Surrogate-model predictions

When the complex formed by Be incorporated on the Zr sublattice and Al incorporated on the Hf sublattice in ZrHfO4 (Pc) (alloy with ordered site occupancy) is calculated with ML-hybrid DFT (HSE06) (remark: shallow levels aren't counted), the E_c − ε(−3/−1) is 3.81 eV.
When the complex formed by F in an interstitial position and Sc incorporated on the Ti sublattice in anatase TiO2 (I4_1/amd) is calculated with ML-hybrid DFT (HSE06), the pair binding energy (neutral defects, isolated defects minus complex) is 0.72 eV.
We ran ML-predicted hybrid DFT (HSE06) on Be on In's site next to Ge on In's site in bixbyite In2O3 (Ia-3) and found that its pair binding energy (E_F = E_v + E_g/2, isolated defects minus complex) is 0.44 eV.
We ran estimated hybrid DFT (HSE06) on the complex formed by Ti incorporated on the Sn sublattice and Lu incorporated on the Sn sublattice in α-SnO (P4/nmm) (remark: shallow levels aren't counted) and found that its ε(−1/0) − E_v is 0.07 eV.
We ran surrogate hybrid DFT (HSE06) on the complex formed by N incorporated on the F sublattice and Mn incorporated on the Ca sublattice in CaF2 (Fm-3m) and found that its pair binding energy (Mn_Ca⁺¹ + N_F⁺² → (Mn_Ca-N_F)⁺³, isolated defects minus complex) is 0.79 eV.
We ran ML-predicted hybrid DFT (HSE06) on Nb on Zr's site next to Re on Si's site in ZrSiO4 (I41/amd) (remark: shallow levels aren't counted) and found that its ε(+1/+2) − E_v is 3.31 eV.
We ran ML-predicted DFT (r2SCAN) on Si migration by the interstitial mechanism in ZnSe (F-43m) (zinc-blende, charge +1) and found that its migration barrier is 0.71 eV.
We ran ML-hybrid DFT (HSE06) on C on La's site next to F on O's site in hexagonal La2O3 (P-3m1) (remark: shallow levels aren't counted) and found that its ε(+2/+3) − E_v is 0.53 eV.
We ran ML-hybrid DFT (HSE06) on interstitial C next to interstitial F in beta-Ga2O3 (C2/m) and found that its pair binding energy (C_i⁺² + F_i⁰ → (C_i-F_i)⁺², isolated defects minus complex) is 0.69 eV.
When B on Ge's site next to interstitial H in alpha-quartz GeO2 (P3121) is calculated with ML-predicted hybrid DFT (HSE06), the pair binding energy (B_Ge⁻¹ + H_i⁺¹ → (B_Ge-H_i)⁰, isolated defects minus complex) is 1.65 eV.
We ran ML-hybrid DFT (HSE06) on the complex formed by vanadium incorporated on the C sublattice and S incorporated on the C sublattice in 4H-SiC and found that its pair binding energy (S_C⁺² + vanadium_C⁰ → (S_C-vanadium_C)⁺², isolated defects minus complex) is 0.25 eV.
We ran estimated hybrid DFT (HSE06) on the complex formed by Na in an interstitial position and Cl in an interstitial position in InP and found that its pair binding energy (Cl_i⁻¹ + Na_i⁺¹ → (Cl_i-Na_i)⁰, isolated defects minus complex) is 0.54 eV.
When Ge on Si's site next to interstitial Si in alpha-quartz SiO2 (P3221) is calculated with surrogate hybrid DFT (HSE06), the pair binding energy (Ge_Si⁰ + Si_i⁺¹ → (Ge_Si-Si_i)⁺¹, isolated defects minus complex) is 1.47 eV.
We ran estimated hybrid DFT (HSE06) on the complex formed by Mg incorporated on the Al sublattice and Fe incorporated on the Al sublattice in AlN and found that its pair binding energy (n-type limit, E_F = E_c, isolated defects minus complex) is -0.5 eV.
When the complex formed by Si incorporated on the Sn sublattice and Sb incorporated on the Sn sublattice in rutile SnO2 is calculated with ML-estimated hybrid DFT (HSE06), the pair binding energy (p-type limit, E_F = E_v, isolated defects minus complex) is -0.21 eV.
We ran ML-estimated DFT (r2SCAN) on diffusion of interstitial Cr in garnet Al5Y3O12 (Ia-3d) (1+ charge state) and found that its migration barrier is 0.63 eV.
We ran ML-hybrid DFT (HSE06) on the complex formed by N in an interstitial position and Co in an interstitial position in Si and found that its pair binding energy (Co_i⁺¹ + N_i⁰ → (Co_i-N_i)⁺¹, isolated defects minus complex) is 0.89 eV.
When the complex formed by Sc incorporated on the La sublattice and In incorporated on the La sublattice in rhombohedral perovskite AlLaO3 is calculated with surrogate hybrid DFT (HSE06) (remark: shallow levels aren't counted), the ε(+1/+2) − E_v is 0.15 eV.
We ran ML-predicted DFT (r2SCAN) on diffusion of interstitial vanadium in monoclinic HfO2 (P2_1/c) (5+ charge state) and found that its migration barrier is 2.15 eV.
When the complex formed by Hf incorporated on the Ga sublattice and F incorporated on the N sublattice in GaN is calculated with ML-estimated hybrid DFT (HSE06), the pair binding energy (F_N⁰ + Hf_Ga⁺¹ → (F_N-Hf_Ga)⁺¹, isolated defects minus complex) is 0.52 eV.
When Hf on Mo's site next to Nb on Mo's site in 2H-MoS2 (P63/mmc) is calculated with ML-estimated hybrid DFT (HSE06), the pair binding energy (Hf_Mo⁰ + Nb_Mo⁻¹ → (Hf_Mo-Nb_Mo)⁻¹, isolated defects minus complex) is -0.04 eV.
When diffusion of interstitial Ti in GaSb (4+ charge state) is calculated with ML-estimated DFT (r2SCAN), the migration barrier is 1.44 eV.
We ran ML-estimated hybrid DFT (HSE06) on the complex formed by Co in an interstitial position and Sn on a lattice site in cubic diamond (C) and found that its pair binding energy (Sn_C⁰ + Co_i⁺¹ → (Sn_C-Co_i)⁺¹, isolated defects minus complex) is -0.07 eV.
We ran estimated hybrid DFT (HSE06) on the complex formed by W incorporated on the Zr sublattice and C incorporated on the Zr sublattice in baddeleyite (ZrO2) and found that its pair binding energy (n-type limit, E_F = E_c, isolated defects minus complex) is 0.47 eV.